At the ML-r²SCAN+rVV10 with HSE06 band edges level, Na2O(110) [Fm-3m] contacted by SrSn(010) [Cmcm], coincidence cell 4 (remark: this method failed a lab check) shows an electron barrier of 0.18 eV.